Surrogate-model predictions

* HoMg(110) deposited on K2S(111): estimated r2SCAN+rVV10 (remark: this method failed a lab check: work of separation) work of interfacial separation 0.41 J/m²
* R-3m PtCoO2(01-12) on Pm-3m PaIr3(110): estimated r2SCAN+rVV10 work of interfacial separation 2.92 J/m²
* R-3m PtTe(0001) on P2/c YTaO4(010): estimated r2SCAN+rVV10 (remark: this method failed a lab check: work of separation) work of interfacial separation 0.41 J/m²
* Fm-3m RbI(110) on Ibam Ba2ZnBi2(110): estimated r2SCAN+rVV10 work of interfacial separation 0.47 J/m²
* RuAl(110) coating on ZrSiO4(101) (zircon type): estimated r2SCAN+rVV10 (remark: this method failed a lab check: a work of adhesion's change between two substrates) work of separation (WoS) 1.36 J/m²
* SrSn(001) deposited on TiSi2(001) (Fddd): estimated r2SCAN+rVV10 work of interfacial separation 1.36 J/m²
* Re(0001) deposited on NdB6(111): estimated r2SCAN+rVV10 work of interfacial separation 3.26 J/m²
* Sc2C(0001) deposited on TmAu(110): estimated r2SCAN+rVV10 work of interfacial separation 2.37 J/m²
* Ta2B(001) deposited on ScS(100): estimated r2SCAN+rVV10 work of interfacial separation 2.2 J/m²
* Pd(001) on TaN-ended Ta2N(10−11) (ε-Fe2N structure): estimated r2SCAN+rVV10 (remark: this method has passed no lab check, and failed one on pairs that react) work of separation (WoS) 3.76 J/m²
* Zr3Si(100) deposited on ZrH2(101): estimated r2SCAN+rVV10 work of interfacial separation 2.61 J/m²
* Al(111) deposited on NdHg(110): estimated r2SCAN+rVV10 work of interfacial separation 1.82 J/m²